Estimates from a network trained on simulations for possibly hypothetical materials (not calculations):

We ran ML-r2SCAN+rVV10 shifted to the HSE06 gap on ordered Ba3BiSb0.5P0.5 (#14) and found that its refractive index at 589 nm is 3.77.